crystal  theory  remark  electron barrier height [eV]
hexagonal GaN(11-20) with a NbB(001) overlayer  ML-r2SCAN+rVV10 with HSE06 band edges  this method failed a lab check  0.90
In₄Sn₃O₁₂(01-1) with a WC(10-10) overlayer  ML-r2SCAN+rVV10 with HSE06 band edges  this method failed a lab check  -0.38
KH(100) with an YbPd(111) overlayer  ML-r2SCAN+rVV10 with HSE06 band edges  this method failed a lab check  0.77
NaMgF₃(001) with a Mo₃Ga(110) overlayer  ML-r2SCAN+rVV10 with HSE06 band edges  this method failed a lab check  2.63
ZrSe₂(0001) with a TiGe₂(010) overlayer  ML-r2SCAN+rVV10 with HSE06 band edges  this method failed a lab check  0.17
I41/amd Mo2N(101) on I-42d SiO2(101)  ML-r2SCAN+rVV10 with HSE06 band edges  this method failed a lab check  2.93
Fm-3m Pt(100) on I-42m Cu2CdGeTe4(110)  ML-r2SCAN+rVV10 with HSE06 band edges  this method failed a lab check  0.26
c-BN(110) with a PdSi(011) overlayer  ML-r2SCAN+rVV10 with HSE06 band edges  this method failed a lab check  2.55
TlCl(100) [Fm-3m] with a TiAl(101) overlayer  ML-r2SCAN+rVV10 with HSE06 band edges  this method failed a lab check  0.60
BP(110) with a ZrB₁₂(110) overlayer  ML-r2SCAN+rVV10 with HSE06 band edges  this method failed a lab check  1.25
P63/mmc RhTe(10-11) on Fm-3m MgO(100)  ML-r2SCAN+rVV10 with HSE06 band edges  this method failed a lab check  4.36
Dy₂O₃(110) with a PrMg(110) overlayer  ML-r2SCAN+rVV10 with HSE06 band edges  this method failed a lab check; 4f levels left out  0.96
MgSb₂O₆(001) with a Ni₃Se₂(10-11) overlayer  ML-r2SCAN+rVV10 with HSE06 band edges  this method failed a lab check  0.87
InOF(101) with a CrB(010) overlayer  ML-r2SCAN+rVV10 with HSE06 band edges  this method failed a lab check  -0.17
CdF₂(110) with a Gd₂BiO₂(001) overlayer, coincidence cell 2  ML-r2SCAN+rVV10 with HSE06 band edges  this method failed a lab check; 4f levels left out  -0.24
MnSe(100) with a δ-NbN(100) overlayer  ML-r2SCAN+rVV10 with HSE06 band edges  this method failed a lab check  0.94
CdSnAs₂(110) with an Ir₂Si(010) overlayer, coincidence cell 3  ML-r2SCAN+rVV10 with HSE06 band edges  this method failed a lab check  -0.41
LaGaO₃(100) with a Pt₂B(0001) overlayer  ML-r2SCAN+rVV10 with HSE06 band edges  this method failed a lab check  2.37
trigonal GeO₂(10-11) with an Al(100) overlayer  ML-r2SCAN+rVV10 with HSE06 band edges  this method failed a lab check  0.27
hexagonal GaN(10-10) with a Na(110) overlayer  ML-r2SCAN+rVV10 with HSE06 band edges  this method failed a lab check  1.06
Bi₂TeO₆(110) with a bcc W(100) overlayer  ML-r2SCAN+rVV10 with HSE06 band edges  this method failed a lab check  0.02
Mg₃NF₃(100) with an AuSn(10-11) overlayer  ML-r2SCAN+rVV10 with HSE06 band edges  this method failed a lab check  2.68
PbSe(111) with a Mo₂C(010) overlayer  ML-r2SCAN+rVV10 with HSE06 band edges  this method failed a lab check  -0.39
InGaO₃(10-12) with a Pt(100) overlayer  ML-r2SCAN+rVV10 with HSE06 band edges  this method failed a lab check  0.42